Surrogate-model predictions

* α-quartz SiO2 (P3221, no. 154), lithium-on-silicon substitution next to a phosphorus-on-silicon substitution (LiSi–PSi): ML-predicted HSE binding energy of the complex (Li_Si (q = 0) + P_Si (q = +1) -> (Li_Si–P_Si) (q = +1), positive means attraction) 1.31 eV
* β-SiC, beryllium-on-silicon substitution next to the nitrogen interstitial (Be_Si–N_i): ML-predicted HSE binding energy of the complex (Be_Si (q = -1) + N_i (q = +1) -> (Be_Si–N_i) (q = 0), positive means attraction) 2.76 eV
* wurtzite BeO (P63mc), P on O's site next to a vacancy of O: ML-predicted HSE binding energy of the complex (P_O (q = +3) + V_O (q = +2) -> (P_O–V_O) (q = +5), positive means attraction) -2.19 eV
* diamond (C), zinc–vacancy pair (ZnC–VC): estimated HSE binding energy of the complex (Zn_C (q = -2) + V_C (q = -2) -> (Zn_C–V_C) (q = -4), positive means attraction) 4.84 eV
* h-BN (P63/mmc, no. 194), arsenic-on-nitrogen substitution next to a sodium-on-boron substitution (AsN–NaB): surrogate HSE binding energy of the complex (As_N (q = +2) + Na_B (q = 0) -> (As_N–Na_B) (q = +2), positive means attraction) 5.72 eV
* polar orthorhombic HfO2 (Pca21, no. 29), selenium-on-oxygen substitution next to a silicon-on-hafnium substitution (SeO–SiHf): surrogate HSE binding energy of the complex (Se_O (q = +4) + Si_Hf (q = 0) -> (Se_O–Si_Hf) (q = +4), positive means attraction) 2.87 eV
* Ge, aluminum on a lattice site next to the cobalt interstitial (Al_Ge–Co_i): estimated HSE binding energy of the complex (Al_Ge (q = -1) + Co_i (q = +1) -> (Al_Ge–Co_i) (q = 0), positive means attraction) 0.5 eV
* HfZrO4 (Pc), Mn on Zr's site next to O on Zr's site, an ordered alloy: surrogate HSE binding energy of the complex (Mn_Zr (q = -2) + O_Zr (q = -2) -> (Mn_Zr–O_Zr) (q = -4), positive means attraction) 0.11 eV
* AlN, oxygen-on-nitrogen substitution next to the sodium interstitial (O_N–Na_i): surrogate HSE binding energy of the complex (Fermi energy at the conduction band edge, positive means attraction) 1.28 eV
* rutile SnO2 (P42/mnm, no. 136), tin vacancy next to the chlorine interstitial (V_Sn–Cl_i): ML-HSE binding energy of the complex (neutral pair from neutral constituents, positive means attraction) 3.82 eV
* bixbyite In2O3 (Ia-3, no. 206), molybdenum-on-indium substitution next to an yttrium-on-indium substitution (MoIn–YIn): ML-HSE binding energy of the complex (neutral pair from neutral constituents, positive means attraction) 0.05 eV
* α-quartz GeO2, indium-on-germanium substitution next to a nitrogen-on-oxygen substitution (InGe–NO): ML-predicted HSE binding energy of the complex (In_Ge (q = 0) + N_O (q = +1) -> (In_Ge–N_O) (q = +1), positive means attraction) 2.31 eV